Surrogate-model predictions

monoclinic ZrO2 [P21/c, #14], Ca_Zr-In_Zr complex / ML-predicted HSE06 (remark: shallow levels aren't counted) / transition level below conduction band (0/-1) 4.37 eV
monoclinic Ga2O3, Hf_Ga-Cl_i complex / ML-HSE06 / binding energy (positive if they attract) (Hf_Ga(+1) + Cl_i(0) → Hf_Ga–Cl_i(+1)) 0.25 eV
wurtzite AlN [P63mc, #186], In_Al-O_N complex / ML-predicted HSE06 / binding energy (positive if they attract) (In_Al(0) + O_N(+1) → In_Al–O_N(+1)) 0.15 eV
cubic BN, Si_B-Sr_B complex / estimated HSE06 / binding energy (positive if they attract) (Fermi level at the conduction band's bottom) 0.59 eV
zinc blende BAs [F-43m, #216], interstitial bromine diffusion, q=+1 / estimated HSE06 / migration barrier 1.85 eV
GaN [P63mc], Mn migration by the interstitial mechanism, wurtzite, charge +1 / surrogate HSE06 / migration barrier 1.2 eV
θ-Al2O3 [C2/m, #12], Hf_Al-Zn_Al complex / ML-predicted HSE06 (remark: shallow levels aren't counted) / transition level below conduction band (-1/-2) 0.38 eV
garnet Y3Al5O12 [Ia-3d, #230], interstitial arsenic diffusion, q=+3 / estimated HSE06 / migration barrier 1.26 eV
alpha-quartz SiO2 [P3221, #154], Na_Si-P_Si complex / ML-HSE06 (remark: shallow levels aren't counted) / transition level above valence band (-1/-2) 3.31 eV
HfZrO4 [Pc, #7], Li_Zr-W_Hf complex, modeled as an ordered alloy / ML-predicted HSE06 / binding energy (positive if they attract) (Li_Zr(-3) + W_Hf(+2) → Li_Zr–W_Hf(-1)) 1.43 eV
CuAu-I ordered InGaAs2 [P-4m2, #115], Lu_In-Nb_Ga complex, modeled as an ordered alloy / ML-estimated HSE06 / binding energy (positive if they attract) (Lu_In(0) + Nb_Ga(+2) → Lu_In–Nb_Ga(+2)) 0.02 eV
cubic ZnS, Fe_Zn-Mo_Zn complex / estimated HSE06 (remark: shallow levels aren't counted) / transition level above valence band (+2/+1) 1.04 eV
wurtzite BeO, N_O-N_O complex / ML-estimated HSE06 / binding energy (positive if they attract) (N_O(-1) + N_O(0) → N_O–N_O(-1)) 0.28 eV
zinc blende GaP [F-43m, #216], interstitial antimony diffusion, q=+3 / surrogate r2SCAN / migration barrier 1.63 eV
B1 MgO, La_Mg-Fe_i complex / surrogate HSE06 / binding energy (positive if they attract) (La_Mg(+1) + Fe_i(0) + e⁻ → La_Mg–Fe_i(0)) 0.42 eV
rhombohedral YOF [R-3m, #166], diffusion of the Hf_Y-V_Y complex, q=-2 / estimated r2SCAN / migration barrier 3.34 eV
HfSiO4 [I41/amd, #141], Mn_Hf-Ti_Hf complex / surrogate HSE06 / binding energy (positive if they attract) (Mn_Hf(-1) + Ti_Hf(-1) → Mn_Hf–Ti_Hf(-2)) 0.12 eV
A-La2O3, Y_La-N_i complex / surrogate HSE06 / binding energy (positive if they attract) (Y_La(0) + N_i(+2) → Y_La–N_i(+2)) 0.31 eV
zinc-blende GaAs [F-43m], As on Ga's site next to In on Ga's site / ML-HSE06 (remark: shallow levels aren't counted) / transition level above valence band (+1/0) 0.81 eV
3C-SiC [F-43m, #216], diffusion of the Sr_C-V_C complex, q=0 / ML-estimated HSE06 / migration barrier 5.1 eV
bixbyite Sc2O3 [Ia-3, #206], diffusion of the Cl_O-V_O complex, q=+1 / ML-estimated r2SCAN / migration barrier 3.57 eV
zinc blende InP [F-43m, #216], interstitial titanium diffusion, q=0 / estimated r2SCAN / migration barrier 1.13 eV
tetragonal SrTiO3 [I4/mcm], Ag on Sr's site next to Ga on O's site / ML-HSE06 / binding energy (positive if they attract) (Ag_Sr(0) + Ga_O(+5) → Ag_Sr–Ga_O(+5)) 0.87 eV
zinc blende CdTe [F-43m, #216], diffusion of the Ti_Cd-V_Cd complex, q=-2 / ML-predicted HSE06 / migration barrier 1.47 eV
diamond-cubic C [Fd-3m, #227], diffusion of the Co_C-V_C complex, q=0 / ML-predicted r2SCAN / migration barrier 7.11 eV
zinc blende GaSb, Zn_Ga-F_i complex / estimated HSE06 / binding energy (positive if they attract) (Fermi level at the conduction band's bottom) -0.27 eV
baddeleyite-type HfO2, Si_O-Li_i complex / surrogate HSE06 (remark: shallow levels aren't counted) / transition level above valence band (+1/0) 3.14 eV
YF3 [Pnma], Br migration by the interstitial mechanism, orthorhombic, charge -1 / ML-estimated r2SCAN / migration barrier 0.79 eV
rutile SnO2 [P42/mnm], Re on Sn's site next to interstitial vanadium (V, which isn't a vacancy) / ML-estimated HSE06 / binding energy (positive if they attract) (Re_Sn(+2) + vanadium_i(+3) → Re_Sn–vanadium_i(+5)) -1.88 eV
tetragonal SnO, Cl_i-H_i complex / ML-estimated HSE06 / binding energy (positive if they attract) (Cl_i(-1) + H_i(+1) → Cl_i–H_i(0)) 0.79 eV
sphalerite zinc(II) selenide, Ta dopant on a Zn site neighboring a B dopant on a Zn site / ML-predicted HSE06 / binding energy (positive if they attract) (B_Zn(+1) + Ta_Zn(0) → B_Zn–Ta_Zn(+1)) 0.23 eV
argutite (GeO2), Sr_Ge-Zn_Ge complex / ML-predicted HSE06 / binding energy (positive if they attract) (between neutral defects) 1.64 eV